{"compound": "CaNi2Zn2", "space_group": "I4/mmm", "method": "ML-r²SCAN", "absolute DOS spin polarization at EF [%]": 1.9}
{"compound": "tetragonal tin(110)/monoclinic yttrium disilicate (110) interface", "method": "ML-r²SCAN+rVV10 with HSE06 band edges", "remark": "this method failed a lab check", "Schottky barrier to the valence band [eV]": 4.21}